Machine-learning estimates, not calculations

According to estimated r2SCAN+rVV10, CuZn(110) on VSi2(0001) (C40 structure) (remark: this method has passed no lab check, and failed one on pairs that react) has a work of separation of 2.8 J/m².